Rough figures, taken from calculations and perturbed at random

Task: estimate the approximate HSE06 result for a complex of B substituting for Si and a Mn atom at an interstitial site in diamond cubic Si (space group Fd-3m) (remark: at or just beyond a band edge in HSE06).
Answer: transition level above valence band (0/-1) 1.14 eV

Task: estimate the approximate HSE06 result for a nearest-neighbor pair of As substituting for Ge and substitutional As on the Ge sublattice in diamond-cubic Ge (space group Fd-3m).
Answer: E(+2/+1) − E_VBM -0.04 eV